Output of a DFT surrogate for known or invented materials (not first-principles results)

formula & method & remark & Φ$_{Bn}$ [eV] \\
\hline
Hf$_2$Au–CdS (0001) interface & ML-r2SCAN with HSE06 band edges & this method failed a lab check & -0.25 \\
Pd$_5$B$_2$–3C-SiC (001) interface & ML-r2SCAN with HSE06 band edges & this method failed a lab check & 0.61 \\